At the ML-r²SCAN level, Hf2ScGe3 (Amm2, #38) shows a predicted band gap of 0.00 eV.
According to ML-r²SCAN+U, CaLaCoNbO6 (Pc) has a predicted band gap of 3.00 eV.